# Properties predicted by machine learning for real and hypothetical materials (not calculations)

hexagonal Ce1 Cs1 Se2 [P6$_{3}$/mmc, #194] by ML-r2SCAN+rVV10 shifted to the HSE06 gap → refractive index at 589 nm (along c) 2.12